IrSi/ZnO (10-10) contact by ML-r2SCAN with HSE06 band edges (remark: this method failed a lab check) -> electron barrier -0.06 eV
NbMnGe/GaAs (001) contact by ML-r2SCAN with HSE06 band edges (remark: this method failed a lab check) -> electron barrier 0.62 eV
LaS on ZnO(000-1) by ML-r2SCAN with HSE06 band edges (remark: this method failed a lab check) -> electron barrier 0.25 eV
MoIr3/AlAs (110) contact by ML-r2SCAN with HSE06 band edges (remark: this method failed a lab check) -> electron barrier 0.73 eV
TiC/Ge (110) contact by ML-r2SCAN with HSE06 band edges (remark: this method failed a lab check) -> electron barrier 0.46 eV
MoNi4/Si (001) contact, with interfacial Ge by ML-r2SCAN with HSE06 band edges (remark: this method failed a lab check) -> electron barrier 0.56 eV
TaSi2/Ge (110) contact by ML-r2SCAN with HSE06 band edges (remark: this method failed a lab check) -> electron barrier 0.54 eV
Er2Pt on AlGaN2(10-10) by ML-r2SCAN with HSE06 band edges (remark: this method failed a lab check; 4f levels left out) -> electron barrier 1.79 eV
TiS/Si (110) contact by ML-r2SCAN with HSE06 band edges (remark: this method failed a lab check) -> electron barrier 0.37 eV
HfN/Si (110) contact by ML-r2SCAN with HSE06 band edges (remark: this method failed a lab check) -> electron barrier 0.51 eV
Y2Au/ZnO (000-1) contact by ML-r2SCAN with HSE06 band edges (remark: this method failed a lab check) -> electron barrier -0.08 eV
PdAs2 on BeTe(110) by ML-r2SCAN with HSE06 band edges (remark: this method failed a lab check) -> electron barrier 1.88 eV
WIr/H-terminated diamond (001) contact by ML-r2SCAN with HSE06 band edges (remark: this method failed a lab check) -> electron barrier 4.83 eV
Pd on 6H-SiC(0001) by ML-r2SCAN with HSE06 band edges (remark: this method failed a lab check) -> electron barrier 1.47 eV
Zr2Pd/ZnO (000-1) contact by ML-r2SCAN with HSE06 band edges (remark: this method failed a lab check) -> electron barrier -0.11 eV
MoN on Ge(001) by ML-r2SCAN with HSE06 band edges (remark: this method failed a lab check) -> electron barrier 0.66 eV
V3Rh/Si (111) contact by ML-r2SCAN with HSE06 band edges (remark: this method failed a lab check) -> electron barrier 0.52 eV
Au5Sn/ZnO (000-1) contact by ML-r2SCAN with HSE06 band edges (remark: this method failed a lab check) -> electron barrier 0.29 eV
Nb2Se on 4H-SiC(000-1) by ML-r2SCAN with HSE06 band edges (remark: this method failed a lab check) -> electron barrier 1.51 eV
VB/ZnS (001) contact by ML-r2SCAN with HSE06 band edges (remark: this method failed a lab check) -> electron barrier 1.06 eV
LaSe/AlGaN2 (000-1) contact by ML-r2SCAN with HSE06 band edges (remark: this method failed a lab check) -> electron barrier 2.37 eV
LaH2 on 3C-SiC(001) by ML-r2SCAN with HSE06 band edges (remark: this method failed a lab check) -> electron barrier 0.44 eV
TiSb2 on O-terminated diamond(111) by ML-r2SCAN with HSE06 band edges (remark: this method failed a lab check) -> electron barrier 3.36 eV
OsO2/α-Ga2O3 (0001) contact by ML-r2SCAN with HSE06 band edges (remark: this method failed a lab check) -> electron barrier 2.40 eV
MgB2/Si (111) contact, with interfacial Ca by ML-r2SCAN with HSE06 band edges (remark: this method failed a lab check) -> electron barrier 0.41 eV
OsB2 on diamond(110) by ML-r2SCAN with HSE06 band edges (remark: this method failed a lab check) -> electron barrier 4.54 eV
Ni2B on Ge(001) by ML-r2SCAN with HSE06 band edges (remark: this method failed a lab check) -> electron barrier 0.59 eV
ScH2 on InGaAs2(001) by ML-r2SCAN with HSE06 band edges (remark: this method failed a lab check) -> electron barrier -0.25 eV
FeGe on GaN(10-10) by ML-r2SCAN with HSE06 band edges (remark: this method failed a lab check) -> electron barrier 0.89 eV
Pt2Ge on diamond(110) by ML-r2SCAN with HSE06 band edges (remark: this method failed a lab check) -> electron barrier 4.19 eV
MgAu/In2AsP (110) contact by ML-r2SCAN with HSE06 band edges (remark: this method failed a lab check) -> electron barrier -0.05 eV
ZrCu5/6H-SiC (000-1) contact by ML-r2SCAN with HSE06 band edges (remark: this method failed a lab check) -> electron barrier 1.49 eV